Calculated results with some random noise added

α-quartz silicon dioxide in P3$_{2}$21, (C$_\text{O}$ + S$_\text{O}$) complex; approximate hybrid DFT (HSE06); (+/0) thermodynamic transition level above the valence band edge: 3.09 eV
4H-silicon carbide, (P$_\text{Si}$ + Vac$_\text{C}$) complex; approximate hybrid DFT (HSE06); (2+/+) thermodynamic transition level above the valence band edge: 0.54 eV
alpha-aluminum oxide in R$\bar{3}$c, (C$_\text{O}$ + Zn$_\text{Al}$) complex; approximate hybrid DFT (HSE06) (remark: C_O–Zn_Al(+5) may not be converged; C_O–Zn_Al(+3) has rearranged away from the named sites; the host may rearrange around C_O–Zn_Al(+5)); (5+/3+) thermodynamic transition level above the valence band edge: 0.97 eV
germanium, (N$_\text{Ge}$ + H$_\text{i}$) complex; approximate hybrid DFT (HSE06) (remark: N_Ge–H_i(-1) may not be converged; at or just beyond a band edge in HSE06); (−/2−) thermodynamic transition level above the valence band edge: 0.29 eV
bixbyite In2O3 in Ia-3, C on O's site next to W on In's site; approximate hybrid DFT (HSE06) (remark: C_O–W_In(+6) has rearranged away from the named sites; the host may rearrange around C_O–W_In(+6); C_O–W_In(+6) may not be converged; C_O–W_In(+5) has rearranged away from the named sites; the host may rearrange around C_O–W_In(+5); C_O–W_In(+5) may not be converged; a level of C_O–W_In may be missing); (6+/5+) thermodynamic transition level above the valence band edge: 0.68 eV
A-lanthana, (Sr$_\text{La}$ + H$_\text{i}$) complex; approximate hybrid DFT (HSE06) (remark: the host may rearrange around Sr_La–H_i(+1)); (+/0) thermodynamic transition level above the valence band edge: 0.58 eV
silicon, (Zn$_\text{Si}$ + H$_\text{i}$) complex; approximate hybrid DFT (HSE06) (remark: at or just beyond a band edge in HSE06); (+/0) thermodynamic transition level above the valence band edge: 0.06 eV
carbon in Fd$\bar{3}$m, (Al$_\text{C}$ + C$_\text{i}$) complex; approximate hybrid DFT (HSE06); (0/−) thermodynamic transition level above the valence band edge: 2.46 eV